Estimates for ideal, clean interfaces

Mo(110) in contact with NaF(110) (rock salt structure) was studied in surrogate r2SCAN+rVV10 (remark: this method failed a lab check: a work of adhesion's change between two substrates), where its separation work equals 0.63 J m-2.
Within surrogate r2SCAN+rVV10, I4/mmm NbGa3(001) on R-3m LaCuO2(01-12) (remark: this method failed a lab check: work of separation) is found to have an ideal work of separation (W_sep) of 1.24 J m-2.
Pm-3n Nb3Pt(110) on P-31m Ta2N(10-10) was studied in surrogate r2SCAN+rVV10, where its ideal work of separation (W_sep) equals 4.71 J m-2.
Pb(111) [Fm-3m]/Rb2TeCl6(100) [Fm-3m] was studied in surrogate r2SCAN+rVV10 (remark: this method failed a lab check: work of separation), where its ideal work of separation (W_sep) equals 0.19 J m-2.
Fm-3m Cu(100) on Fm-3m YH2(111) was studied in surrogate r2SCAN+rVV10, where its ideal work of separation (W_sep) equals 1.98 J m-2.
Re(0001) in contact with LaAlO3(10−14) (rhombohedral perovskite structure) was studied in surrogate r2SCAN+rVV10 (remark: this method failed a lab check: a work of adhesion's change between two substrates), where its separation work equals 1.5 J m-2.
TiIr3(100) [Pm-3m]/NbSb2(10-1) [C2/m] was studied in surrogate r2SCAN+rVV10, where its ideal work of separation (W_sep) equals 2.89 J m-2.
Ni3Si(100) [Pm-3m]/Cr(110) [Im-3m] was studied in surrogate r2SCAN+rVV10, where its ideal work of separation (W_sep) equals 4.89 J m-2.
W5Si3(100) [I4/mcm]/SiO2(001) [I-42d] was studied in surrogate r2SCAN+rVV10 (remark: this method failed a lab check: work of separation), where its ideal work of separation (W_sep) equals 2.16 J m-2.
Within surrogate r2SCAN+rVV10, WB(112) [I41/amd]/W2B(101) [I4/mcm] is found to have an ideal work of separation (W_sep) of 5.54 J m-2.
Ru(10-10) [P63/mmc]/LiI(100) [Fm-3m] was studied in surrogate r2SCAN+rVV10 (remark: this method failed a lab check: work of separation), where its ideal work of separation (W_sep) equals 1.26 J m-2.
Within surrogate r2SCAN+rVV10, MoO2(101) [P42/mnm]/InGaN2(010) [Pmc21] [wurtzite (10-10)] (remark: this method failed a lab check: work of separation) is found to have an ideal work of separation (W_sep) of 1.42 J m-2.
YMg(100) [Pm-3m]/Cr5B3(001) [I4/mcm] was studied in surrogate r2SCAN+rVV10, where its ideal work of separation (W_sep) equals 3.93 J m-2.
Within surrogate r2SCAN+rVV10, NbB2(10-11) [P6/mmm]/TaAs(101) [I41md] is found to have an ideal work of separation (W_sep) of 2.35 J m-2.
Within surrogate r2SCAN+rVV10, Au2O3(010) [Fdd2]/TiO2(101) [I41/amd] is found to have an ideal work of separation (W_sep) of 2.28 J m-2.
I41/amd WB(001) on Cmcm TaB(111) was studied in surrogate r2SCAN+rVV10, where its ideal work of separation (W_sep) equals 4.9 J m-2.